All values below are estimates from a machine-learned model of what the named method would give, not calculations or measurements. Some random noise has been added.

Using ML-predicted HSE06, we find that the E<sub>b</sub> for neutral defects (positive = bound) for the Pd<sub>Si</sub>-Au<sub>i</sub> associate in silicon (Si) is 2.0 eV.
Result for one chlorine atom in an interstitial position bound to a single Bi2V defect in diamond cubic Si (No. 227), ML-predicted HSE06 level, interstitial trapping energy (energy before capture minus energy after, neutral charge states throughout): 3.2 eV.
The short answer is that the ML-predicted HSE06 total association energy (energy released when the vacancy and all dopants come together, all species neutral) for the dopant-decorated vacancy ZnAs2V in Si-I is 4.98 eV.
As for Cu on Ge's site next to interstitial Cl in diamond-cubic Ge (Fd-3m), the binding energy (positive if they attract) (between neutral defects) with ML-predicted HSE06 comes out at about 1.00 eV.
